However they are worded, all statements below give machine-learned estimates of the named method's results, not calculations or measurements. Some random noise has been added.

We consider the Rh(111)-on-corundum-type Al2O3(0001) interface carrying B at 10.2 atoms per nm² (remark: this method failed a lab check: a work of adhesion's change between two substrates), for which the estimated r2SCAN+rVV10 relaxed work of separation is about 1.7 J/m².
If estimated r2SCAN is used for Sb substituting for Ge at the boundary between Ge(111) and a film of PtGe2 (remark: an idealized interface), the resulting segregation energy (dopant energy at the best interface site minus that inside the semiconductor) is -1.3 eV.
For the nearest-neighbour configuration of the F_i defect and the Ta_i defect in HfSiO4 (remark: all defects neutral), the defect-pair binding energy at the estimated HSE06 level of theory is about 6.0 eV.
Based on estimated r2SCAN, the relaxed work of separation (cost per unit area of detaching the film, with the impurity on the more favourable face) for the Au(111)/O-ended delafossite-type PtCoO2(0001) boundary decorated with a sheet density of 8.3e14 S atoms per cm² (remark: not checked against measurements) is estimated at about 0.4 J/m².
Result for the Ga(010)-on-ZrC(001) (rock salt structure) interface carrying 10.0 atoms/nm² of F (remark: not checked against measurements), estimated r2SCAN level, relaxed work of adhesion: 1.44 J/m².
